Estimated by a model fitted to DFT

Pmmn CuTe (001)/P6/mmm YGa2 (11-20)
functional: ML-estimated r2SCAN+rVV10
interfacial work of separation: 0.87 J/m2

Pnnm CrB4 (101)/Im-3m Mo (111)
functional: ML-estimated r2SCAN+rVV10
interfacial work of separation: 4.36 J/m2

RuAl (110)/YVO4 (100) (zircon type)
functional: ML-estimated r2SCAN+rVV10
remark: this method failed a lab check: a work of adhesion's change between two substrates
interfacial work of separation: 0.95 J/m2

Fm-3m KCl (110)/P42/mnm TiO2 (110)
functional: ML-estimated r2SCAN+rVV10
interfacial work of separation: 0.6 J/m2

Fddd Sc2Te3(001) on P-3m1 CaMg2N2(10-11)
functional: ML-estimated r2SCAN+rVV10
interfacial work of separation: 0.94 J/m2

C2/c BiVO4 (110)/P63/mmc AgAlO2 (11-20)
functional: ML-estimated r2SCAN+rVV10
interfacial work of separation: 1.09 J/m2

P-3c1 Mg4Ta2O9 (0001)/Fd-3m C (111)
functional: ML-estimated r2SCAN+rVV10
interfacial work of separation: 0.12 J/m2

Fm-3m Pt (111)/R-3m KLaS2 (10-11)
functional: ML-estimated r2SCAN+rVV10
remark: this method failed a lab check: work of separation
interfacial work of separation: 1.29 J/m2